Estimated by a model fitted to DFT

1. 6H SiC(10-10) covered by TiC(100): surrogate r2SCAN+rVV10 (remark: this method failed a lab check: work of separation) work per unit area to separate the interface into two free surfaces 3.64 J/m²
2. Ag3AsS4(010) covered by Ag2BaGeS4(100): surrogate r2SCAN+rVV10 work per unit area to separate the interface into two free surfaces 0.46 J/m²
3. In(101) deposited on Ti2N(101): surrogate r2SCAN+rVV10 (remark: this method has passed no lab check, and failed one on pairs that react) reversible work per unit area to separate the interface into two free surfaces 2.45 J/m²
4. TiS2(0001) covered by PtGe(101): surrogate r2SCAN+rVV10 (remark: this method failed a lab check: work of separation) work per unit area to separate the interface into two free surfaces 0.85 J/m²
5. BaWO4(001) covered by AlP(110): surrogate r2SCAN+rVV10 work per unit area to separate the interface into two free surfaces 0.85 J/m²
6. TiAl3(001) covered by Be(0001): surrogate r2SCAN+rVV10 work per unit area to separate the interface into two free surfaces 3.48 J/m²
7. Fm-3m Al(111) on Pm-3m CoAl(100): surrogate r2SCAN+rVV10 work per unit area to separate the interface into two free surfaces 5.74 J/m²
8. I4/mcm Hf2Ge(211) on Pm-3m LaMg(100): surrogate r2SCAN+rVV10 work per unit area to separate the interface into two free surfaces 2.36 J/m²
9. Nb(110) deposited on Ni2Si(100): surrogate r2SCAN+rVV10 (remark: this method has passed no lab check, and failed one on pairs that react) reversible work per unit area to separate the interface into two free surfaces 4.15 J/m²
10. RbN3(112) covered by CuAlTe2(110): surrogate r2SCAN+rVV10 work per unit area to separate the interface into two free surfaces 0.26 J/m²
11. LaPb3(100) covered by Zr3AlN(021): surrogate r2SCAN+rVV10 work per unit area to separate the interface into two free surfaces 2.27 J/m²
12. cubic CdS(100) covered by Cu3Au(100): surrogate r2SCAN+rVV10 (remark: this method failed a lab check: work of separation) work per unit area to separate the interface into two free surfaces 2.06 J/m²
13. MgCu2(100) covered by Ti5Si4(101): surrogate r2SCAN+rVV10 work per unit area to separate the interface into two free surfaces 2.95 J/m²
14. hexagonal La(0001) covered by Pd(111): surrogate r2SCAN+rVV10 work per unit area to separate the interface into two free surfaces 4.27 J/m²
15. Mg(0001) on PbF2(110) (fluorite structure): surrogate r2SCAN+rVV10 (remark: this method failed a lab check: a work of adhesion's change between two substrates) reversible work per unit area to separate the interface into two free surfaces 0.77 J/m²
16. Re(0001) covered by NiSi(001): surrogate r2SCAN+rVV10 work per unit area to separate the interface into two free surfaces 4.21 J/m²
17. RuSi(100) covered by Rb2HgO2(001): surrogate r2SCAN+rVV10 work per unit area to separate the interface into two free surfaces 0.37 J/m²
18. Au2O3(110) covered by Ru(10-10): surrogate r2SCAN+rVV10 (remark: this method failed a lab check: work of separation) work per unit area to separate the interface into two free surfaces 4.08 J/m²
19. Sr(111) deposited on B-terminated HfB2(0001): surrogate r2SCAN+rVV10 (remark: this method has passed no lab check, and failed one on pairs that react) reversible work per unit area to separate the interface into two free surfaces 3.23 J/m²
20. Pm-3m HoTl(100) on P63/mmc GaSe(0001): surrogate r2SCAN+rVV10 (remark: this method failed a lab check: work of separation) work per unit area to separate the interface into two free surfaces 1.27 J/m²
21. Si(100) covered by LiPb(11-20): surrogate r2SCAN+rVV10 (remark: this method failed a lab check: work of separation) work per unit area to separate the interface into two free surfaces 1.46 J/m²
22. Ti3AlC2(0001) covered by LuS(100): surrogate r2SCAN+rVV10 work per unit area to separate the interface into two free surfaces 2.43 J/m²
23. Sm2O2S(0001) covered by Ti3SiC2(0001): surrogate r2SCAN+rVV10 (remark: this method failed a lab check: work of separation) work per unit area to separate the interface into two free surfaces 2.85 J/m²
24. P63/mmc PtSb(10-10) on Cmc21 Bi2GeO5(100): surrogate r2SCAN+rVV10 (remark: this method failed a lab check: work of separation) work per unit area to separate the interface into two free surfaces 0.36 J/m²